Properties predicted by machine learning for possibly hypothetical materials:

crystal & space group & method & result \\
\hline
KSnAs(10$\bar{1}$0) [P6$_3$mc]/PbZrO$_3$(100) [Pbam] heterointerface & - & ML-r²SCAN+rVV10 with HSE06 band edges & valence offset (film less substrate) 2.28 eV \\
Ti$_5$Re$_4$Al & R$\bar{3}$m, No. 166 & ML-r2SCAN & plasma frequency 4.05 eV \\
BaSb$_2$Se$_4$ & Cmcm, No. 63 & ML-r²SCAN+rVV10 & mean electron effective mass 0.192 electron masses \\
film of V$_3$Pd on F-terminated diamond(110) & - & ML-r2SCAN & interface energy -2.55 J/m² \\